Task: estimate the ML-r2SCAN meta-GGA result for a (081)-oriented surface of Ta$_2$V$_3$B$_6$ (Cmmm).
Answer: work function 4.6 eV

Q: What does ML-r2SCAN meta-GGA give for amorphous SiO$_2$/HfO$_2$ with a mixed-oxide dipole layer (75% Sr, 25% Tm) (remark: a learned potential made the glass; this method failed a lab check; the HfO2 is largely crystalline)?
A: The threshold shift is -0.97 V.

Q: What does ML-HSE06 hybrid DFT give for a (130)-oriented surface of Mg$_2$CdTe$_3$ (Cmc2$_1$) (from the bulk band edges)?
A: The ionization potential is 6.2 eV.

Q: What does ML-r²SCAN+rVV10 with HSE06 band edges give for a cubic TlBr(110)/cubic CsBr(100) junction?
A: The valence offset (film less substrate) is 1.1 eV.

Q: What does ML-r2SCAN meta-GGA give for amorphous Ni49N28Zn23 (remark: a learned potential made the glass)?
A: The formation energy is 0.1 eV/atom.

Q: What does ML-r²SCAN+U give for CuFePd$_3$ (P$\bar{1}$)?
A: The bulk modulus is 170 GPa.

Q: What does an ML model of a dielectric-dependent hybrid+SOC give for SrSnO$_3$/NaSbO$_3$ on Na$_{0.5}$Ag$_{0.5}$SbO$_3$(001) (remark: this method failed a lab check)?
A: The electron barrier from the first layer into the second is -1.5 eV.

Task: estimate the ML-r2SCAN meta-GGA result for CaSc$_4$Tl$_3$CuRu$_2$ (Cm).
Answer: formation energy -0.4 eV per atom